This document contains no calculations or measurements, only machine-learned estimates of what each named method would give. Some random noise has been added.

The table lists the ML-estimated r2SCAN relaxed separation work for Be(0001) on YB2(10-11) (aluminium diboride type) with B at a dose of 6.3e14 cm^-2 trapped beneath the film (remark: not checked against measurements) as 1.9 J m-2.
Checked the ML-estimated r2SCAN segregation energy (minimum dopant energy over interface sites minus its energy within the semiconductor) for substitutional Te on the Si site at the buried interface of LaGe (relaxed from COD 7222537)-covered Si(111) (remark: an idealized interface) and got -1.4 eV.
ML-estimated HSE06 puts the pair binding energy (neutral pair from neutral constituents, isolated defects minus complex) for the (Co_Si–P_Ge) defect complex in zincblende SiGe (an ordered alloy) at 2.0 eV.
The ML-estimated HSE06 number for the binding energy (positive if they attract) (between neutral defects) of the (O(Si)–Znᵢ) defect complex in zinc blende Si₀.₅Ge₀.₅ (F4̄3m, ordered alloy structure) is about 3.04 eV.
ML-estimated r2SCAN | the Y5Ge3 (Mn5Si3 type)/Si(001) interface with a single C atom replacing Si (remark: an idealized interface) | dopant segregation energy (positive if the dopant prefers the semiconductor interior to every interface site) | -0.7 eV
Here the complex binding energy for neutral defects (positive means attraction) for the vacancy-Fe pair (VS–FeMo) in 2H-MoS₂ (P6₃/mmc, hexagonal) is given by ML-estimated HSE06 as 2.0 eV.
We report the ML-estimated HSE06 pairing energy for neutral pair from neutral constituents (positive if bound) for B on Si's site next to N on Ge's site in zinc-blende SiGe (F-43m, an ordered alloy) as about 1.1 eV.
Note that the ML-estimated r²SCAN+rVV10 relaxed work of adhesion for the W(110)-on-NaF(001) (rock salt type) interface carrying O at 0.58 monolayer coverage (remark: this method failed a lab check: a work of adhesion's change between two substrates) is 0.6 J m-2.
The predicted dopant segregation energy for B occupying one Ge site at the plane of contact between Zr2Si (relaxed from COD 2310931) and Ge(111) (remark: an idealized interface), using ML-estimated r2SCAN, is -0.5 eV.
The predicted binding energy (separated minus paired, all defects neutral) for an extra Na atom on the monolayer with Sr at a site normally held by W as its nearest neighbour in WS2 monolayer, using ML-estimated HSE06, is 2.1 eV.
The ML-estimated r2SCAN data give the energy of segregation (dopant at the optimal interface site minus dopant in the semiconductor) for Na at an interstitial site at the buried interface of Pd2Ge-covered Si(111) (remark: an idealized interface) as about -1.28 eV.
For the work of separation for the interface between Au(111) and W2C(111) (ζ-Fe2N type) containing 13.2 B atoms per square nanometre (remark: this method has passed no lab check, and failed one on pairs that react), the ML-estimated r²SCAN+rVV10 value is about 2.08 J m-2.
Modelling an interstitial Fe atom at the Si(110) face beneath a layer of Cd (remark: an idealized interface) with ML-estimated r2SCAN, one finds that the interface segregation energy (lowest-energy interface site minus semiconductor bulk site) is about -0.88 eV.
Density functional theory with ML-estimated r²SCAN+rVV10 puts the relaxed separation work for an overlayer of Sn(100) on ReB2(11-20) (rhenium diboride type) with 5.3 Cl atoms per square nanometre at the buried interface (remark: this method has passed no lab check, and failed one on pairs that react) at about 1.10 J m-2.
